Output of a DFT surrogate for possibly hypothetical materials (not calculations)

Calculations on an Ar(100) (Fm-3m)/HfO2(010) (Pbca) stack with ML-r2SCAN+rVV10 (remark: this method failed a lab check) yield a work of separation of 0.2 J/m². With ML-r2SCAN+rVV10, we obtain for a CaZn2As2(0001) (P-3m1)/V(110) (Im-3m) stack (remark: this method failed a lab check) a work of separation of 2.7 J/m².